Estimates for ideal, clean interfaces

[ML-estimated r2SCAN+rVV10] Ibam SiSe2(110) on I-4 ZnGa2Te4(100): work of separation = 0.19 J/m²
[ML-estimated r2SCAN+rVV10] tetragonal W2B(211) on cubic CsCl(100) (remark: this method failed a lab check: work of separation): work of separation = 0.68 J/m²
[ML-estimated r2SCAN+rVV10] Cmcm NiB(111) on Pm-3m SrTl(110): work of separation = 1.92 J/m²
[ML-estimated r2SCAN+rVV10] tetragonal MnIr(112) on hexagonal WC(10-11): work of separation = 4.64 J/m²